Neither calculated nor measured, every value below is a machine-learned model's estimate of what the named method would find. Some random noise has been added.

Modelling Ge on the Si sublattice at the amorphous Al2Hf2O7/Si(001) interface (remark: an idealized interface; a learned potential made the glass) with ML-predicted r2SCAN, one finds that the segregation energy (best interface site versus semiconductor bulk, negative values favour pile-up) is -0.46 eV.
Within ML-predicted HSE06, the defect-pair binding energy for Ca on a host lattice site next to Sr at a site normally held by Ge in germanium (remark: all defects neutral) comes to 2.6 eV.
With ML-predicted r2SCAN, the relaxed interfacial work of separation for CuZn(110)/CoSi(110) (FeSi structure) with 3/4 ML of O between film and substrate (remark: not checked against measurements) is about 0.83 J/m2.
The predicted relaxed work of separation (impurity left on the energetically preferred surface) for Cr(110)/ThO2(110) (fluorite structure) with Si impurities at 3.0e14 cm⁻² between film and substrate (remark: not checked against measurements), using ML-predicted r2SCAN, is 1.7 J/m².
The value we adopt for the ML-predicted r2SCAN+rVV10 relaxed work of adhesion of Sn(100) on β-silicon nitride-type Si3N4(0001) with Al at an areal density of 8.7 nm^-2 trapped beneath the film (remark: this method failed its lab check) is about 1.26 J/m2.
ML-predicted r2SCAN segregation energy (minimum dopant energy over interface sites minus its energy within the semiconductor) for the IrGa/Si(110) heterointerface hosting a single Zr interstitial (remark: an idealized interface): -2.4 eV.
Based on ML-predicted HSE06, the interstitial binding energy (relative to the existing neutral cluster and a distant neutral interstitial, positive if bound) for an interstitial Au atom held at a cluster of four C substituted next to a vacancy in Si is estimated at 3.6 eV.
Question: For TiN(001) bonded to TaN(10-11) (ε-TaN structure) with 6.0 atoms/nm² of S in between (remark: not checked against measurements), what is the relaxed work of separation (cost per unit area of detaching the film, with the impurity on the more favourable face) in ML-predicted r2SCAN? Answer: 0.6 J/m².
The ML-predicted HSE06 data give the pairwise binding energy for the 1NN complex of a single Nb atom replacing Ge with one Sn atom in place of a host Ge atom in germanium (remark: all defects neutral) as 0.2 eV.
With exchange and correlation described by ML-predicted HSE06, the total neutral-cluster binding energy for the vacancy-centred C2Ga2V cluster in Si (Fd-3m) is 3.5 eV.
Within ML-predicted r2SCAN, the interface segregation energy for a single Sn atom replacing Si at the junction of TiNi3 and Si(111) (remark: an idealized interface) comes to about -0.37 eV.
